Neural-network predictions.

compound; symmetry; theory; formation energy per atom [eV per atom]
Zn2ZrGeN4; Cc, #9; ML-r²SCAN; -0.63
DyCdIn; P-62m, #189; ML-r²SCAN; -0.51
Zr4EuN3; P63/mmc, #194; ML-PBEsol; -1.42
TiNb3Zn6In2N13; Cm; ML-r²SCAN+rVV10; -0.57